SrZn2Ag (Cmcm), Ag and Zn on each other's sites, charge: 0 | ML-DFT-r2SCAN | antisite pair formation energy (nearby sites) 0.07 eV
La3CoInS7 (P63), In and La on each other's sites, charge: 0 | ML-DFT-r2SCAN | antisite pair formation energy (nearby sites) 1.75 eV
Ta3Co10Ni6Ru9 (P63/mmc), Ta–Ru exchange defect, charge: 0 | ML-DFT-r2SCAN | antisite pair formation energy (nearby sites) -0.15 eV
Hf4Cr2Si5 (Ibam), Cr–Hf exchange defect, charge: 0 | ML-DFT-r2SCAN | antisite pair formation energy (nearby sites) 1.43 eV